Sr3B2S6 in R-3c, (01-114) surface; ML-r²SCAN; surface energy: 0.43 J/m²
Zr3CoZn in Pnn2, (010) surface; ML-r²SCAN; surface energy: 1.66 J/m²
Ge2AgTe in Cmcm, (010) surface; ML-r²SCAN; surface energy: 0.21 J/m²
hexagonal Co6 In1 Si1 (0001) surface in P-6m2; ML-r²SCAN; surface energy: 1.46 J/m²